MgGa2Se4 in I-4 was studied in ML-HSE06 hybrid DFT, where its optical polarizability equals 25.7 Å³ per formula unit.
Within ML-HSE06 hybrid DFT, Ca5Se4Te in Immm is found to have an optical polarizability of 38.1 Å³ per formula unit.
V2Zn2SnO8 in I41/acd was studied in ML-HSE06 hybrid DFT, where its optical polarizability equals 20.4 Å³ per formula unit.
Within ML-r2SCAN meta-GGA, Hg3In6MgSe13 in P1 is found to have an optical polarizability of 85 Å³ per formula unit.